Within ML-r²SCAN, Ti₂IrZn₅ (space group Pbam) is found to have an interband contribution to ε_2 at 0.5 eV of 66.
Within ML-r²SCAN, Ti₃CP (space group Cmcm) is found to have an interband contribution to ε_2 at 0.5 eV of 50.
BaCa₂Si₂ (space group P2₁/m) was studied in ML-r²SCAN, where its interband contribution to ε_2 at 0.5 eV equals 5.7.
Hf₂Zr₃Au₂ (space group P4/nmm) was studied in ML-r²SCAN, where its interband contribution to ε_2 at 0.5 eV equals 65.
Ta₆Mn₉Nb₁₄Ru₃Rh₂ (space group P4/mmm) was studied in ML-r²SCAN, where its interband contribution to ε_2 at 0.5 eV equals 71.
Sc2MgAg3Cu4 (space group P-4m2) was studied in ML-r²SCAN, where its interband contribution to ε_2 at 0.5 eV equals 94.
Within ML-r²SCAN+rVV10, CaCe₂Se₃ (space group Immm) is found to have an interband contribution to ε_2 at 0.5 eV of 22.3.
Rh₄OsGa₅ (space group P4/mmm) was studied in ML-r²SCAN, where its interband contribution to ε_2 at 0.5 eV equals 27.8.
Within ML-r²SCAN, LaZnIr₂Ge₂ (space group P-3m1) is found to have an interband contribution to ε_2 at 0.5 eV of 38.0.
Within ML-r²SCAN, Sr₄Cu₆Ni₃P₆ (space group Pnma) is found to have an interband contribution to ε_2 at 0.5 eV of 34.2.
Ca₂Cu₆Mg (space group P-3m1) was studied in ML-r²SCAN, where its interband contribution to ε_2 at 0.5 eV equals 103.
GdTmFe2Co2Sn4 (space group P4/nmm) was studied in ML-r²SCAN, where its interband contribution to ε_2 at 0.5 eV equals 43.1.
Within ML-r²SCAN, Ca₄BN₃ (space group P2/c) is found to have an interband contribution to ε_2 at 0.5 eV of 6.9.
Al₂Cu₃Rh₅ (space group P-3m1) was studied in ML-r²SCAN, where its interband contribution to ε_2 at 0.5 eV equals 84.
Within ML-r²SCAN, Ba3Pt4P4 (space group R-3m) is found to have an interband contribution to ε_2 at 0.5 eV of 32.8.
Within ML-r²SCAN, Fe2MoRh9 (space group R3m) is found to have an interband contribution to ε_2 at 0.5 eV of 136.
Within ML-r²SCAN, PbNd₄Te₃ (space group Cmmm) is found to have an interband contribution to ε_2 at 0.5 eV of 8.0.
Eu₂AuSb₃ (space group Fmmm) was studied in ML-r²SCAN, where its interband contribution to ε_2 at 0.5 eV equals 38.1.
Sc₁₅Ag₃Ir₆Os₄Ru₂ (space group P4/mbm) was studied in ML-r²SCAN, where its interband contribution to ε_2 at 0.5 eV equals 80.
Within ML-r²SCAN, Y₂Pt₄Mg₃Ge (space group P-4m2) is found to have an interband contribution to ε_2 at 0.5 eV of 83.
Hf2FeGe2 (space group C2/m) was studied in ML-r²SCAN, where its interband contribution to ε_2 at 0.5 eV equals 50.
Within ML-r²SCAN, Hf₇Ta (space group Fm-3m) is found to have an interband contribution to ε_2 at 0.5 eV of 65.
Within ML-r²SCAN, ScOs₂B₂ (space group Fddd) is found to have an interband contribution to ε_2 at 0.5 eV of 30.7.
Within ML-r²SCAN, Mg₂Ga₆N (space group Fm-3m) is found to have an interband contribution to ε_2 at 0.5 eV of 128.
Within ML-r²SCAN, ordered TaIn₂As₀.₅P₁.₅Rh₃ (space group P6/mmm) is found to have an interband contribution to ε_2 at 0.5 eV of 56.
CuAu₂Zn (space group P4mm) was studied in ML-r²SCAN, where its interband contribution to ε_2 at 0.5 eV equals 64.
Within ML-r²SCAN+rVV10, Mn2RhTe6 (space group P-31m) is found to have an interband contribution to ε_2 at 0.5 eV of 32.2.
Within ML-r²SCAN+rVV10, SrPdSb₂ (space group Cmcm) is found to have an interband contribution to ε_2 at 0.5 eV of 54.
NiRu3Ga4 (space group Pmmm) was studied in ML-r²SCAN, where its interband contribution to ε_2 at 0.5 eV equals 40.7.
Bi₄S₂Pd (space group Amm2) was studied in ML-r²SCAN, where its interband contribution to ε_2 at 0.5 eV equals 34.8.
Within ML-r²SCAN, Zn2GaAl4 (space group R-3m) is found to have an interband contribution to ε_2 at 0.5 eV of 178.
BaAgZn2Ga (space group Imm2) was studied in ML-r²SCAN, where its interband contribution to ε_2 at 0.5 eV equals 50.